Estimates for ideal, clean interfaces

When the Mo-terminated Mo3Si (110) (A15 structure)–Pt3Sn (111) interface is calculated with ML-predicted r²SCAN+rVV10 (remark: this method has passed no lab check, and failed one on pairs that react), the work of separation is 4 J/m2.
When Ti (10-11)/cubic ZrO2 (111) is calculated with ML-predicted r²SCAN+rVV10 (remark: this method failed a lab check: work of separation), the work of separation is 2.6 J/m2.
When Immm V3B4(112) on Fddd TiSi2(010) is calculated with ML-predicted r²SCAN+rVV10, the work of separation is 3.6 J/m2.
When Pt3Sn(111) on GeO2(101) (rutile structure) is calculated with ML-predicted r²SCAN+rVV10 (remark: this method failed a lab check: a work of adhesion's change between two substrates), the work of separation is 1.4 J/m2.
When Mo2B (101)/RbAgO (110) is calculated with ML-predicted r²SCAN+rVV10 (remark: this method failed a lab check: work of separation), the work of separation is 2 J/m2.
We ran ML-predicted r²SCAN+rVV10 on C2/c Y2SiO5(10-1) on P63mc CuI(10-10) and found that its work of separation is 0.5 J/m2.
We ran ML-predicted r²SCAN+rVV10 on Al (111)/TaP (101) and found that its work of separation is 2.6 J/m2.
When YRh2 (100)/SiTe2 (01-11) is calculated with ML-predicted r²SCAN+rVV10, the work of separation is 2.7 J/m2.
When TaS2 (0001)/Mo3Ge (100) is calculated with ML-predicted r²SCAN+rVV10, the work of separation is 2.2 J/m2.
When P-3m1 Ba5Nb4O15(0001) on P63/mmc K3As(10-10) is calculated with ML-predicted r²SCAN+rVV10, the work of separation is 0.8 J/m2.
When P63/mmc Ti(10-10) on I4/mmm NbGa3(101) is calculated with ML-predicted r²SCAN+rVV10, the work of separation is 4.3 J/m2.
When Fd-3m MgCu2(111) on P42/mnm MnF2(100) is calculated with ML-predicted r²SCAN+rVV10 (remark: this method failed a lab check: work of separation), the work of separation is 1.3 J/m2.
We ran ML-predicted r²SCAN+rVV10 on V2AlC (0001)/Y5Ge3 (0001) and found that its work of separation is 3.3 J/m2.
We ran ML-predicted r²SCAN+rVV10 on Pt2Si3 (0001)/YB2 (10-11) and found that its work of separation is 3.1 J/m2.
When VH2 (110)/Cu (100) is calculated with ML-predicted r²SCAN+rVV10, the work of separation is 2.5 J/m2.
When the Ti-terminated Ti2SnC (0001) (211 MAX structure)–Os (0001) interface is calculated with ML-predicted r²SCAN+rVV10 (remark: this method has passed no lab check, and failed one on pairs that react), the work of separation is 5.7 J/m2.
We ran ML-predicted r²SCAN+rVV10 on Fm-3m ZrB12(100) on I4/mmm TiH2(112) and found that its work of separation is 2.7 J/m2.
We ran ML-predicted r²SCAN+rVV10 on FeB (001)/Sr (0001) and found that its work of separation is 1.9 J/m2.
When PdTe2 (0001)/Na (100) is calculated with ML-predicted r²SCAN+rVV10, the work of separation is 1.2 J/m2.
When YGe (010)/Mg4Nb2O9 (0001) is calculated with ML-predicted r²SCAN+rVV10 (remark: this method failed a lab check: work of separation), the work of separation is 1.3 J/m2.
When Cr3C2 (001)/IrO2 (110) is calculated with ML-predicted r²SCAN+rVV10, the work of separation is 4 J/m2.
We ran ML-predicted r²SCAN+rVV10 on LaOBr (001)/TiCoSb (100) and found that its work of separation is 0.9 J/m2.
When SrH2 (100)/Ca2Si (001) is calculated with ML-predicted r²SCAN+rVV10, the work of separation is 0.8 J/m2.
We ran ML-predicted r²SCAN+rVV10 on Nb3Au (100)/AlN (11-20) (remark: this method failed a lab check: work of separation) and found that its work of separation is 3.2 J/m2.